Estimates for ideal, clean interfaces

Q: What does ML-estimated r2SCAN+rVV10 give for P63/mmc Nb4AlC3(0001) on R-3m TlErS2(0001) (remark: this method failed a lab check: work of separation)?
A: The work of separation is 1.1 J/m².

Q: What does ML-estimated r2SCAN+rVV10 give for the Ni(111)/SrO<sub>2</sub>(001) interface (remark: this method failed a lab check: work of separation)?
A: The work of separation is 3.2 J/m².

Q: What does ML-estimated r2SCAN+rVV10 give for P4/mcc NbTe4(110) on I4/mmm WSi2(001)?
A: The work of separation is 1 J/m².

Task: estimate the ML-estimated r2SCAN+rVV10 result for the CaHCl(001)/BaI<sub>2</sub>(100) interface.
Answer: work of separation 0.2 J/m²